Machine-learning estimates for materials that may not exist

1. Be3Cu8MnO16 (P-4m2): ML-r²SCAN lead of parallel spins over the best other order -16 meV per magnetic atom
2. Fm-3m TiN (100)/I4/mmm La2O2Te (101) interface: ML-r²SCAN+rVV10 interface dipole 1.17 eV
3. BiGd3Rb4S8 (Pm): ML-r²SCAN shifted to the HSE06 gap with spin–orbit coupling predicted onset above band gap 0.195 eV
4. Br5Cs2Li3 (C2/m): ML-r²SCAN+rVV10 formation energy with spin-orbit coupling -1.85 eV/atom